A machine-learned model estimated all of the following values to approximate the stated functional; they are not calculations or measurements. Some random noise has been added.

The ML-hybrid DFT (HSE06) data give the interstitial-to-cluster binding energy for the complex formed when an interstitial Ti atom joins the vacancy-centred SeV cluster in diamond cubic silicon (remark: all defects neutral) as 2.99 eV.
In the case of the O_{Si}-O_{Si} complex in zinc-blende SiGe (atomically ordered alloy), the association energy (neutral defects, energy cost of separating the pair) from ML-hybrid DFT (HSE06) is 1.0 eV.
The value we adopt for the ML-DFT (r2SCAN) interface segregation energy of an extra Na atom between lattice sites at an interface site in the ScSb/Si (100) stack (remark: an idealized interface) is about -2.0 eV.
Note that the ML-hybrid DFT (HSE06) Eb for neutral defects (isolated defects minus complex) for Bi on O's site next to interstitial Sc in anatase TiO2 (I41/amd) is 1.4 eV.
Note that the ML-r²SCAN+rVV10 film-substrate work of separation (including relaxation, with the impurity remaining on the surface where it is more stable) for TiN (001) deposited over O impurities at 9.7e14 cm⁻² on La-terminated X1 oxyorthosilicate-structured La2SiO5 (010) (remark: this method failed a lab check: a work of adhesion's change between two substrates) is about 1.3 J m-2.
The entry for Te on the Si sublattice at the TaRu/Si (111) interface (remark: an idealized interface) records the ML-DFT (r2SCAN) segregation energy (final minus initial energy as the dopant leaves the semiconductor interior for the best interface site) as -2.07 eV.
Density functional theory with ML-r²SCAN+rVV10 puts the separation energy per unit area (after relaxation, impurity kept on the side that minimizes the energy) for a layer of Ag (001) on a substrate of tugarinovite-structured WO2 (111) with F at 1/4 monolayer coverage sandwiched between them (remark: this method has passed no lab check, and failed one on pairs that react) at about 0.86 J m-2.
The table lists the ML-DFT (r2SCAN) segregation energy per dopant atom for a single Se atom replacing Si at the boundary between SiGe (110) and a film of GdSi (remark: an idealized interface) as -4.5 eV.
For the interfacial dopant segregation energy for Ni at an interstitial site at the buried interface of NiGa-covered Si (100) (remark: an idealized interface), the ML-DFT (r2SCAN) value is -2.0 eV.
Note that the ML-DFT (r2SCAN) segregation energy per atom (most stable interface position minus a position inside the semiconductor) for substitutional Bi on the Si site at the interface that Si (111) forms with Zr5Si3 (Mn5Si3 type) (remark: an idealized interface) is -0.4 eV.
Density functional theory with ML-hybrid DFT (HSE06) puts the binding energy (positive means attraction) for neutral defects for a N-for-O substitution complexed with a Hf-for-Al substitution in rhombohedral lanthanum aluminum oxide at 3.56 eV.
Turning to an extra O atom between lattice sites trapped by a cluster of one As substituted next to a vacancy in silicon, the ML-hybrid DFT (HSE06) trapping energy (energy released when the neutral cluster binds one more neutral interstitial) amounts to 2.2 eV.
Applied to Al on Ge's site next to Cl on Ge's site in diamond-cubic Ge (Fd-3m), ML-hybrid DFT (HSE06) gives the binding energy (positive if they attract) (between neutral defects) as 1.4 eV.
The segregation energy per atom (most stable interface position minus a position inside the semiconductor) for an extra O atom between lattice sites at the interface of Cr on SiGe (100) (remark: an idealized interface), according to ML-DFT (r2SCAN), is about -0.73 eV.
When Bi on C's site next to interstitial Zn in 4H-SiC (P63mc) is treated with ML-hybrid DFT (HSE06), the binding energy (positive if they attract) (between neutral defects) is 0.3 eV.
The table lists the ML-hybrid DFT (HSE06) binding energy (positive if they attract) (between neutral defects) for the tungsten-scandium pair (W_{i}–Sc_{i}) in zinc blende Si0.5Ge0.5 (F-43m, cubic, an ordered alloy) as 1.0 eV.
ML-r²SCAN+rVV10 interfacial work of separation (both surfaces relaxed, impurity retained by the one that binds it more strongly) for a film of TiAl (101) on HfO2 (-111) (baddeleyite type) with 1.1e15 B atoms per square centimetre at the interface (remark: this method failed a lab check: a work of adhesion's change between two substrates): 1.8 J m-2.
